crystal & symmetry & functional & remark & result \\
\hline
interface of InAs1−xSbx (x = 0.0625) with Al0.8125Ga0.1875As0.6875Sb0.3125, (001) orientation, at the in-plane lattice constant of InAs0.6875P0.3125 & - & ML-HSE06 + SOC & this method failed a lab check & conduction-band offset (second layer minus the first layer) 1.01 eV \\
Ta3Nb2P5O25 & #63 & ML-r²SCAN & - & B0 118 GPa \\